Estimates for ideal, clean interfaces

formula & theory & remark & interface separation energy [J/m^2] \\
\hline
Pm-3m YbPd(111) on P6/mmm YCu5(11-21) & surrogate r2SCAN+rVV10 & - & 2.8 \\
P-6m2 MoC(10-11) on R-3m CaGa2As2(10-14) & surrogate r2SCAN+rVV10 & this method failed a lab check: work of separation & 1.8 \\
P6/mmm YGa2(11-20) covered by P4132 Nb3Al2C(110) & surrogate r2SCAN+rVV10 & - & 2.8 \\
P63mc CdSe(10-10) covered by R-3m Bi2Se3(0001) & surrogate r2SCAN+rVV10 & - & 0.3 \\
I4/mmm Mn2Au(110) covered by Pm-3m PrHg(111) & surrogate r2SCAN+rVV10 & - & 2.1 \\
Fm-3m MgO(100) on P-1 CaGe2O5(100) & surrogate r2SCAN+rVV10 & - & 0.6 \\
P63/mmc MoTe2(0001) covered by I41/amd TbPO4(100) & surrogate r2SCAN+rVV10 & - & 0.3 \\
Pm-3m ScRh3(111) covered by P63/mmc Zn(0001) & surrogate r2SCAN+rVV10 & - & 3 \\